Estimates only: a machine-learned model predicted what each named method would give, and no value below is a calculation or measurement. Some random noise has been added.

The predicted work of separation for the CuAu (101)/TiSi2 (010) (C49 type) junction incorporating O at an areal density of 5.6 nm^-2 (remark: this method has passed no lab check, and failed one on pairs that react), using ML-estimated r²SCAN+rVV10, is about 1.78 J/m2.
For reference, the ML-estimated r²SCAN+rVV10 relaxed work of adhesion for the W (110)/TaN (10-10) (tungsten carbide type) junction incorporating H at an areal density of 7.1 nm^-2 (remark: this method has passed no lab check, and failed one on pairs that react) is 1.87 J/m2.
We report the ML-estimated r²SCAN separation energy per unit area (after relaxation, impurity kept on the side that minimizes the energy) for the Al (111)/wurtzite-structured AlN (10-10) interface after the addition of 6.5 F atoms per square nanometre (remark: not checked against measurements) as 2.1 J/m2.
For reference, the ML-estimated r²SCAN+rVV10 relaxed work of separation (impurity left on the energetically preferred surface) for Mo (110) on ZrO2 (001) (tetragonal zirconia type) with S at 1/2 monolayer coverage trapped beneath the film (remark: this method failed a lab check: a work of adhesion's change between two substrates) is about 0.5 J/m2.
For the relaxed adhesion energy (work per area to split the interface, minimized over which surface keeps the impurity) for a layer of K (110) on a substrate of Si-terminated X1 oxyorthosilicate-structured La2SiO5 (010) with O impurities at 1.1e15 cm⁻² sandwiched between them (remark: this method failed a lab check: a work of adhesion's change between two substrates), the ML-estimated r²SCAN+rVV10 value is 0.3 J/m2.
According to ML-estimated r²SCAN, the work of separation (relaxed separated slabs minus the joined interface, per unit area, with the impurity on its preferred side) for the CuAu (101)/molybdenum disilicide-structured WSi2 (101) interface with O at 0.50 monolayer coverage (remark: not checked against measurements) equals 1.1 J/m2.
Checked the ML-estimated r²SCAN work of separation after relaxation for the Rh (111)-on-lithium niobate-structured LiNbO3 (11-20) interface carrying 3.3e14 S atoms per square centimetre (remark: not checked against measurements) and got about 0.1 J/m2.
